Output of a DFT surrogate (not simulated directly).

Compound; Space group; System; Functional; Result
Sr2CaO3; Fmmm; T = 300 K; ML-r²SCAN; isotopically pure lattice thermal conductivity 7 W/(m K)
CsNaCdS2; I-4m2; T = 300 K; ML-r2SCAN+rVV10; isotopically pure lattice thermal conductivity 1.4 W/(m K)
Cd2Sn2SeS3; C2; -; ML-r2SCAN+rVV10; mean lattice thermal conductivity with one isotope of each element at 300 K by the Boltzmann equation in r2SCAN 1.6 W/(m K)
HfPt3O8; P6_3mc; T = 300 K; ML-r²SCAN; isotopically pure lattice thermal conductivity 24 W/(m K)
Fr16Cd4Cu3Ni9F48; P1; T = 300 K; ML-r2SCAN+U; isotopically pure lattice thermal conductivity 0.8 W/(m K)
Dy2VAsO8; C2/c; T = 300 K; ML-r²SCAN; isotopically pure lattice thermal conductivity 4 W/(m K)
thallium(III) chloride (TlCl3); C2/m; T = 300 K; ML-r2SCAN+rVV10; isotopically pure lattice thermal conductivity 1.0 W/(m K)
Sr2LuGaO6; P2_1/c; T = 300 K; ML-r²SCAN; isotopically pure lattice thermal conductivity 3 W/(m K)
MgH7C8N2O2; P1; T = 300 K; ML-r2SCAN+rVV10; isotopically pure lattice thermal conductivity 2.5 W/(m K)
MnTi3O6; Cmmm; T = 300 K; ML-r2SCAN+U; isotopically pure lattice thermal conductivity 9 W/(m K)
K2BaSiSe4; Pna2_1; T = 300 K; ML-r2SCAN+rVV10; isotopically pure lattice thermal conductivity 0.4 W/(m K)
Ag2FeAcO4; P-3m1; T = 300 K; ML-r2SCAN+U; isotopically pure lattice thermal conductivity 6 W/(m K)
PbY2Te4; R3m; -; ML-r2SCAN+rVV10; mean lattice thermal conductivity with one isotope of each element at 300 K by the Boltzmann equation in r2SCAN 1.6 W/(m K)
mercuric fluoride (HgF2); Pa-3; -; ML-r²SCAN; mean lattice thermal conductivity with one isotope of each element at 300 K by the Boltzmann equation in r2SCAN 1.8 W/(m K)
Ba2Zn2Sb2Se; P6_3/mmc; T = 300 K; ML-r2SCAN+rVV10; isotopically pure lattice thermal conductivity 2.7 W/(m K)
potassium tetraamidozincate (K2Zn(NH2)4); P2_1/c; T = 300 K; ML-r²SCAN; isotopically pure lattice thermal conductivity 1.1 W/(m K)
PbAlO(BO3); Ccc2; T = 300 K; ML-r²SCAN; isotopically pure lattice thermal conductivity 2.3 W/(m K)
La3NBr6; Pbca; -; ML-r²SCAN; mean lattice thermal conductivity with one isotope of each element at 300 K by the Boltzmann equation in r2SCAN 0.6 W/(m K)
Ba2ThH8; Immm; T = 300 K; ML-r²SCAN; isotopically pure lattice thermal conductivity 7 W/(m K)
Ba7Ge(BO3)6; R-3; T = 300 K; ML-r²SCAN; isotopically pure lattice thermal conductivity 1.2 W/(m K)
YSiRhO5; P-1; temperature: 300; ML-r²SCAN; mean lattice thermal conductivity with one isotope of each element at 300 K by the Boltzmann equation in r2SCAN 7 W/(m K)
PoNdRhIrO6; P2_1; -; ML-r²SCAN; mean lattice thermal conductivity with one isotope of each element at 300 K by the Boltzmann equation in r2SCAN 5 W/(m K)
Al2Si2O7; Ima2; T = 300 K; ML-r²SCAN; isotopically pure lattice thermal conductivity 15 W/(m K)
Ba5Sn2O9; C2; T = 300 K; ML-r²SCAN; isotopically pure lattice thermal conductivity 1.4 W/(m K)
Ba2PaP3; C2/m; -; ML-r²SCAN; mean lattice thermal conductivity with one isotope of each element at 300 K by the Boltzmann equation in r2SCAN 4 W/(m K)
ScAl3N4; R32; -; ML-r²SCAN; mean lattice thermal conductivity with one isotope of each element at 300 K by the Boltzmann equation in r2SCAN 64 W/(m K)
Al3SbTe6As6; Pm; -; ML-r²SCAN; mean lattice thermal conductivity with one isotope of each element at 300 K by the Boltzmann equation in r2SCAN 2.4 W/(m K)
magnesium hydroxybromide (Mg(OH)Br); P3m1; temperature: 300; ML-r²SCAN; mean lattice thermal conductivity with one isotope of each element at 300 K by the Boltzmann equation in r2SCAN 7 W/(m K)
Sr4Ga6O12S; I-43m; T = 300 K; ML-r²SCAN; isotopically pure lattice thermal conductivity 1.3 W/(m K)
MgV(CO3)2; R-3; T = 300 K; ML-r2SCAN+U; isotopically pure lattice thermal conductivity 17 W/(m K)
Sr2Mg10Ta2O17; P-1; -; ML-r²SCAN; mean lattice thermal conductivity with one isotope of each element at 300 K by the Boltzmann equation in r2SCAN 3.1 W/(m K)
SrMgGe; P4/nmm; T = 300 K; ML-r²SCAN; isotopically pure lattice thermal conductivity 5 W/(m K)